Estimates, from a fitted model

Columns: ML-estimated formation enthalpy [eV/atom]; ML-estimated bulk modulus [GPa]; ML-estimated Young's modulus E [GPa]; ML-estimated volume per atom [Å³]
PdCrGe = -0.32 121 108 14.8
Nb₂Sr₃Se₁₀ = -1.29 38.3 44.2 26
MgSnP2 = -0.42 63 74 25
NiIn₂O₄ = -1.71 178 159 12.0
RhTi₂ = -0.55 168 127 15.4
ZnHo₂Rb₂F₁₀ = -3.69 54 65 15.4
Bi₀.₉₅As₀.₀₅Sb₀.₁₅ = 0.00 36.3 40.3 34
Ba₂Cl₂O = -2.95 37.4 41.2 28
CuNa₂Br₄ (P4/mmm) = -1.25 16.5 18.4 27
Ir₂BeI₈ = -0.32 17.8 24.1 34
CaClB₄ = -0.88 101 164 12.1
AgCeF₄ = -3.36 80 72 14.9
VErS₄ = -1.41 60 60 22
Mo₀.₀₄W₀.₉₆N₀.₉₄ = -0.27 396 455 10.2
AlTa₃ = -0.16 202 171 17.4
La7O12 (R-3) = -3.66 121 127 16.6
NaZn2P4ClO16 = -1.96 49.3 67 13.0
RbSb4 = -0.21 17.0 24.9 37
Pb₂Mn₂EuKF₁₆ = -2.84 40.6 44.5 14.3
KSb3 (I4/mcm) = -0.24 16.3 25.0 35
SrSb₂ (C2/m) = -0.70 33.0 49.1 31
Sn₃Mn₅ = -0.11 58 114 17.6
Al₂TiSi (Fm3̄m) = -0.46 111 216 15.0
Pb₃MnC₃O₁₀ = -1.55 71 71 13.2
Sc₆SeO₁₂ = -3.30 181 215 11.2
NaAlH₂ZrO₅ = -2.65 90 137 10.5
Eu6Mo2S4O21 = -2.58 90 104 13.5
La9Re9Cl8 = -1.14 72 71 24
La3PO6 (P3121) = -3.52 106 112 15.9
HfTa2 = -0.05 147 117 19.7
P₂N₂ = -0.02 59 138 13.0
SnZn₂S₄ = -0.79 43.7 59 22